Estimated by a model fitted to DFT

ML-predicted r²SCAN+rVV10 predicts that Nb₃Sn(100) (Pm-3n)/Zr₂InN(0001) (P6₃/mmc) has an ideal work of separation of 3.6 J/m^2.